According to ML-r2SCAN+rVV10 with HSE06 band edges, P-6m2 WN(0001) on Pnma BaCl2(100) (remark: this method failed a lab check) has an electron barrier of 2.2 eV.
At the ML-r2SCAN+rVV10 level, a-TiSiAlOx (Ti:Si:Al = 45:31:24) (remark: a learned potential made the glass) shows a density of 3.1 g/cm³.
According to ML-DFT (r2SCAN), Zr4Te (space group Pm-3m) has a plasma frequency of 4.7 eV.
At the ML-r2SCAN+rVV10 level, the (201) facet of La4LuON4 (space group C2/m) shows a work function of 2.2 eV.
At the ML-r2SCAN with HSE06 band edges level, As_{Si} in Al2SiO5 (space group Pnma) (in the growth regime where the defect forms most readily) (remark: further charges may be stable) shows a formation energy with Fermi level in mid gap of 1.7 eV.
At the ML-DFT (r2SCAN) level, a Eu/ZnO(000-1) Schottky contact shows an interface energy of -5.6 J/m².
At the ML-DFT (r2SCAN) level, K6Ti2O7 (space group P2/c) shows an electronic permittivity by r2SCAN of 2.7.
At the ML-DFT (r2SCAN) level, ZrO2 covered by largely disordered Be3Pt, interfacial oxygen 7 nm⁻² (remark: a learned potential made the glass) shows a unrelaxed work of separation of 4.0 J/m².
At the ML-r2SCANh level, Sr2Zn3(PO4)2(TeO3)2 (space group P21/c) (remark: without LO-TO splitting) shows a top optical phonon of 1100 cm-1.
At the ML-DFT (r2SCAN) level, KNaTiO3 (space group C2/c) shows a shear modulus of 34 GPa.
At the ML-DFT (r2SCAN) level, Li4Cd3Ag2Ge3S12 (space group I-4) shows a shear modulus of 17 GPa.
According to ML-r2SCAN with HSE06 band edges, a Zr2Cu/AlGaN2(0001) Schottky contact (remark: this method failed a lab check) has an electron barrier of 1.4 eV.